Estimates, from a fitted model

ML-estimated thermal conductivity κ [W/mK]
Mn$_2$As$_{0.95}$Sb$_{0.05}$: 4.86
Ce2.96Pb0.04Fe5O12: 4.20
Tb$_5$Te$_9$: 13.9
PbZnO$_3$: 4.03
Sr$_2$HfO$_4$: 2.99
Mg$_4$KP$_3$: 4.17
Na$_2$EuS$_2$: 3.21
MoP$_2$OCl$_{12}$: 1.11